Machine-learning estimates, not calculations

Crystal  Method  Remark  Ideal work of separation [J m⁻²]
film of ZrRh3(110) [Pm-3m] on La2O3(0001) [P-3m1]  ML-estimated r2SCAN+rVV10  this method failed a lab check: work of separation  1.65
film of MnGa(001) [P4/mmm] on CoGa(110) [Pm-3m]  ML-estimated r2SCAN+rVV10  -  3.69
film of Lu(0001) [P63/mmc] on Ca(100) [Fm-3m]  ML-estimated r2SCAN+rVV10  -  1.61
Pt(001) in contact with Ca-terminated orthorhombic perovskite-structured CaTiO3(010)  ML-estimated r2SCAN+rVV10  this method failed a lab check: a work of adhesion's change between two substrates  1.28